Sc(0001)/MoSSe monolayer (S side down) contact
functional: ML-r2SCAN+rVV10
rigid work of separation: 3.0 J/m²

MoSi2(110)/GaS monolayer contact
functional: ML-r2SCAN+rVV10
rigid work of separation: 0.6 J/m²

Mg(0001)/Sb2Te3 monolayer contact
functional: ML-r2SCAN+rVV10
rigid work of separation: 0.8 J/m²

TaSe2/MoTe2 monolayer contact
functional: ML-r2SCAN+rVV10
rigid work of separation: 0.3 J/m²